Approximate values from a learned model for real and hypothetical materials (not calculations).

cubic niobium(110) deposited on rhombohedral SnSb₂Te₄(0001) / ML-r2SCAN+rVV10 with HSE06 band edges (remark: this method failed a lab check) / Schottky barrier to the conduction band -0.11 eV
P4/mmm TiAl(101) on R-3m TlBiTe2(0001) / ML-r2SCAN+rVV10 with HSE06 band edges (remark: this method failed a lab check) / Schottky barrier to the conduction band -0.49 eV
cubic ThGe(100) deposited on tetragonal Si₃Ge(112) [diamond structure (110)] / ML-r2SCAN+rVV10 with HSE06 band edges (remark: this method failed a lab check) / Schottky barrier to the conduction band 0.38 eV
tetragonal cobalt distannide (110) deposited on rhombohedral indium monoselenide (0001) / ML-r2SCAN+rVV10 with HSE06 band edges (remark: this method failed a lab check) / Schottky barrier to the conduction band -0.05 eV
Fd-3m PrMg2(111) on P4/nmm PbClF(001) / ML-r2SCAN+rVV10 with HSE06 band edges (remark: this method failed a lab check; 4f levels left out) / Schottky barrier to the conduction band 0.52 eV
I41md TaAs(001) on P21 Te2O5(001) / ML-r2SCAN+rVV10 with HSE06 band edges (remark: this method failed a lab check) / Schottky barrier to the conduction band 0.65 eV
cubic zirconium nitride (100) deposited on trigonal SrMg₂Bi₂(0001) / ML-r2SCAN+rVV10 with HSE06 band edges (remark: this method failed a lab check) / Schottky barrier to the conduction band 0.13 eV
cubic cobalt(110) deposited on monoclinic Cu₂SiS₃(010) / ML-r2SCAN+rVV10 with HSE06 band edges (remark: this method failed a lab check) / Schottky barrier to the conduction band 1.46 eV
hexagonal lanthanum(0001) deposited on trigonal neodymium oxysulfide (0001) / ML-r2SCAN+rVV10 with HSE06 band edges (remark: this method failed a lab check; 4f levels left out) / Schottky barrier to the conduction band 0.51 eV
Cmcm TiSi2(021) on Cc Cu2SiS3(010) / ML-r2SCAN+rVV10 with HSE06 band edges (remark: this method failed a lab check) / Schottky barrier to the conduction band 1.40 eV
cubic ZrW₂(100) deposited on tetragonal Sr₃Ti₂O₇(001) / ML-r2SCAN+rVV10 with HSE06 band edges (remark: this method failed a lab check) / Schottky barrier to the conduction band 0.03 eV
tetragonal CoPt(100) deposited on orthorhombic antimony selenide (101) / ML-r2SCAN+rVV10 with HSE06 band edges (remark: this method failed a lab check) / Schottky barrier to the conduction band 0.78 eV
cubic lanthanum monotelluride (100) deposited on monoclinic vanadium pentoxide (001) / ML-r2SCAN+rVV10 with HSE06 band edges (remark: this method failed a lab check) / Schottky barrier to the conduction band 0.22 eV
cubic Co₂FeSi(111) deposited on orthorhombic antimony trisulfide (100) / ML-r2SCAN+rVV10 with HSE06 band edges (remark: this method failed a lab check) / Schottky barrier to the conduction band 0.78 eV
orthorhombic Ti₉Se₂(010) deposited on cubic magnesium germanide (110), lattice match 2 / ML-r2SCAN+rVV10 with HSE06 band edges (remark: this method failed a lab check) / Schottky barrier to the conduction band 0.06 eV
cubic molybdenum(110) deposited on cubic cobalt aluminate (100) / ML-r2SCAN+rVV10 with HSE06 band edges (remark: this method failed a lab check) / Schottky barrier to the conduction band 2.67 eV